compound & space group & theory & remark & result \\
\hline
Sc$_3$Ni$_2$ & R$\bar{3}$c, rhombohedral & ML-DFT-r2SCAN & - & K/G 3.40 \\
Pb$_6$SiO$_8$ & F$\bar{4}$3m, cubic & ML-r²SCAN+rVV10 & - & density ρ 8.20 g cm⁻³ \\
amorphous ZrHfSiO$_x$ (Zr:Hf:Si = 51:33:16) & - & ML-r²SCAN+rVV10 & a learned potential made the glass & average cation coordination 6.05 \\
BaGa$_2$Se$_4$ & P4/nnc, tetragonal & ML-r²SCAN+rVV10 & - & cohesive energy E$_c$ 3.97 eV atom⁻¹ \\